Learned estimates of DFT results for real and hypothetical materials (not calculations)

With ML-r²SCAN, we obtain for a (1 0 2) slab of BiNdO2Br2 (P4mm, #99) (remark: 4f levels left out) an IP of 6.24 eV.
Calculations on the (0001) surface of Y2GeCl2 (R-3m) with ML-r2SCAN+D4 yield an IP of 4.48 eV.
With ML-r²SCAN, we obtain for the (10-1) surface of SbSi2As3 (C2/m) an IP of 5.28 eV.
Calculations on a (0 0 1) slab of vanadium molybdenum oxide (V2Mo2O11) (C2/m, #12) with ML-r2SCAN+U+rVV10 yield an IP of 8.50 eV.
Calculations on a (0001) slab of PtCaTeO6 (P-31c, #163) with ML-r²SCAN yield an IP of 4.56 eV.
Calculations on a (0 1 0) slab of orthorhombic lithium thiogallate with ML-r2SCAN+rVV10 yield an IP of 6.62 eV.
Calculations on a (1 0 0) slab of Co2VAs3O12 (Fmm2, #42) with ML-r2SCAN+U yield an IP of 7.46 eV.
Calculations on the (101) surface of LiAlSe2 (I-42d) with ML-r²SCAN yield an IP of 5.64 eV.
Calculations on a (1 0 0) slab of WSn2ZrTl2O11 (P-1, #2) with ML-r²SCAN yield an IP of 6.16 eV.
With ML-r2SCAN+D4, we obtain for the (01-12) surface of NaCd4P3 (R-3m) an IP of 4.10 eV.
Calculations on a (0 1 0) slab of MgTeO4 (P2/c, #13) with ML-r²SCAN yield an IP of 7.62 eV.
With ML-r2SCAN+rVV10, we obtain for a (10-12) slab of magnesium indium selenide (P-3m1, #164) an IP of 5.52 eV.
With ML-r²SCAN, we obtain for a (1 0 0) slab of HgAg8Zn3Ho8S20 (P1, #1) (remark: 4f levels left out) an IP of 5.64 eV.
With ML-r²SCAN, we obtain for a (1 1 0) slab of Np2O2Te (I4/mmm, #139) an IP of 3.06 eV.
With ML-r²SCAN, we obtain for the (001) surface of CeSiO4 (I41/a) an IP of 7.27 eV.
Calculations on a (0 1 1) slab of LaGeTe2 (P2_1/m, #11) with ML-r²SCAN yield an IP of 4.72 eV.
Calculations on a (0 1 0) slab of Sn2Al2MnTeO10 (P-1, #2) with ML-r²SCAN yield an IP of 5.78 eV.
Calculations on a (0001) slab of mercury zinc sulfide (HgZnS2) (R3m, #160) with ML-r2SCAN+rVV10 yield an IP of 5.78 eV.
With ML-r²SCAN, we obtain for a (0001) slab of Mg5Te4Se (R3m, #160) an IP of 5.82 eV.
With ML-r²SCAN, we obtain for the (103) surface of PbSnS2 (Pnnm) an IP of 4.72 eV.
Calculations on a (10-14) slab of zinc zirconate (R-3, #148) with ML-r2SCAN+rVV10 yield an IP of 6.94 eV.
Calculations on the (100) surface of La3YTe3Cl4O (P-1) with ML-r²SCAN yield an IP of 5.36 eV.
With ML-r²SCAN, we obtain for a (0 2 1) slab of CoGeSe (P2_1, #4) an IP of 5.10 eV.
With ML-r²SCAN, we obtain for a (0 1 1) slab of C6H11Cd2Cl5N2O3 (P-1, #2) an IP of 7.31 eV.
With ML-r²SCAN, we obtain for the (11-1) surface of BaSr2WO6 (P21/c) an IP of 4.46 eV.
With ML-r²SCAN, we obtain for a (0 1 0) slab of AlCdSiSb3 (C222_1, #20) an IP of 4.87 eV.
Calculations on a (10-11) slab of gadolinium iron borate (P3_121, #152) with ML-r²SCAN yield an IP of 6.46 eV.
With ML-r²SCAN, we obtain for the (011) surface of K6Ba2TeSe3S4 (P21/m) an IP of 3.65 eV.
Calculations on the (2-21) surface of ZnMg9O10 (P-1) with ML-r2SCAN+U yield an IP of 5.21 eV.
With ML-r²SCAN, we obtain for the (021) surface of Ca3Al3N5 (P-1) an IP of 3.28 eV.
With ML-r²SCAN, we obtain for a (0001) slab of sodium magnesium tantalum oxide (NaMgTaO4) (R-3, #148) an IP of 5.93 eV.
With ML-r²SCAN, we obtain for a (1 0 0) slab of Al3CaSiN5 (P2_1, #4) an IP of 4.09 eV.